# Estimates from a network trained on simulations for materials that may not exist

[ML-r2SCAN] YTm6In3Ag3Ir3 (Cmce): plasma frequency ω_p = 2.82 eV